Ta8Co2Fe (C2/m) by ML-DFT-r2SCAN → formation energy 0.0 eV/atom
monoclinic NiV2S6 (Cc, monoclinic) by ML-r2SCAN+rVV10 → formation energy -0.8 eV/atom
orthorhombic TiPbCa2O6 (Amm2, orthorhombic) by ML-DFT-r2SCAN → formation energy -2.6 eV/atom
hexagonal Bi3ZnZr5 (P6_3/mcm, hexagonal) by ML-DFT-r2SCAN → formation energy -0.5 eV/atom
tetragonal HgAu5Pu (I-4m2, tetragonal) by ML-DFT-r2SCAN → formation energy -0.3 eV/atom
triclinic PtAg2PaNpSe7 (P1, triclinic) by ML-r2SCAN+rVV10 → formation energy -0.9 eV/atom
monoclinic Ti4Fe7CuO16 (Pc, monoclinic) by ML-r2SCAN+U → formation energy -2.2 eV/atom
tetragonal ordered BeTe0.25S0.75 (I-42m, tetragonal) by ML-r2SCAN+rVV10 → formation energy -1.0 eV/atom
triclinic Al4LiFrSb2Te4 (P1, triclinic) by ML-DFT-r2SCAN → formation energy -0.6 eV/atom
monoclinic PdFeGdSrO6 (Pc, monoclinic) by ML-r2SCAN+U → formation energy -2.3 eV/atom
orthorhombic Al6Sr5 (Cmmm, orthorhombic) by ML-DFT-r2SCAN → formation energy -0.2 eV/atom
hexagonal BiMg2Ba6 (P-62m, hexagonal) by ML-r2SCAN+rVV10 → formation energy -0.3 eV/atom
orthorhombic Zn13MnSc2Si (Cmcm, orthorhombic) by ML-DFT-r2SCAN → formation energy -0.2 eV/atom
tetragonal Ni3Mo (I4/mmm, tetragonal) by ML-DFT-r2SCAN → formation energy 0.0 eV/atom
monoclinic Ti7C2H10 (C2/m, monoclinic) by ML-DFT-r2SCAN → formation energy -0.6 eV/atom
orthorhombic Tl4Cu11CoH3 (Pmmm, orthorhombic) by ML-DFT-r2SCAN → formation energy 0.1 eV/atom